Estimates, from a fitted model

# ML-estimated band gap E_g [eV]; ML-estimated highest zone-center phonon frequency [cm⁻¹]; ML-estimated total thermal conductivity [W/m·K]; ML-estimated bulk modulus B [GPa]; ML-estimated volume per atom [Å³/atom]
K2FeGe2Te0.02Se5.98 | 1.59 318 0.9 21.5 28.1
SrLaAsO | 1.55 399 2.5 65 24.0
CuAlS0.19Se1.81 | 2.70 404 2.0 78 21.2
Cu1.99Ag0.01Te | 0.98 206 3.8 70 18.63
Sn0.96B0.04O2 | 3.89 849 51 212 11.72
Y4GaSbSe9 | 1.44 267 0.69 57 24.6
BiTeRh | 0.16 196 4.1 111 22.9
Lu0.87Nd0.13VO4 | 3.68 902 6.7 138 13.18
Gd0.5Nd0.5PO4 [I4_1/amd, no. 141] | 7.56 1078 4.4 131 12.44
Li2Ga2GeSe6 | 2.61 379 2.0 32.9 24.0
Ce0.98Eu0.02O1.925 | 3.23 488 10 205 13.35
K2LaI5 | 3.70 142 0.54 13.7 42.4
Ti0.96Zr0.04O2 | 3.19 829 5.2 199 10.73
Al0.07Ga0.93P | 2.27 412 32 86 20.3
In9.29Bi16.71Se38 | 0.73 189 0.68 41.9 27.5
In2SiAg2S6 | 2.41 534 0.72 39.9 22.4
CdIn2S3.76Se0.24 | 2.28 330 2.5 73 23.0
Dy2S2.85Se0.15 | 2.67 342 1.5 83 22.5
Ce0.9La0.1IO4 | 3.07 765 1.6 71 15.45
Na6Zr2Zn3Pb6Se22 | 1.44 278 0.50 26.8 27.0
EuAg2AsS4 | 1.79 376 0.63 48.6 22.1
AlSiAgSe4 | 2.90 441 0.71 41.2 24.0
yttrium(III) selenide | 2.22 224 2.6 55 27.8
TeOsAs | 0.69 308 9 136 19.56